Estimates, from a fitted model

For each compound: ML-estimated room-temperature thermal conductivity [W m⁻¹ K⁻¹]; ML-estimated Debye temperature [K]; ML-estimated shear modulus [GPa]
RhGeTe3 | 2.0 194 20
Ti5.064Si2.464Al0.3776Ga0.0944 (#193) | 9 554 90
CuCo0.73Tl1.27Se4 | 0.69 171 16
LiY0.83Lu0.17F4 | 4.6 412 35
V3FeS9 | 3.8 327 29
Lu5GaSe9 (#2) | 1.3 217 28
Rb3Sr5In2Sb12 | 0.66 168 14
Cd2Ge | 12 231 26
Al0.95B0.05N | 26 954 130
Nb2NiS6 | 7.2 299 29
YbCd2Bi2 | 2.0 142 17
AlTe (aluminium monotelluride) | 7.9 199 15
AgCsI2 | 0.26 98.9 5.5
Pd2Pb | 20 179 28
W3O | 14 307 120
LiAgF2 | 2.1 281 18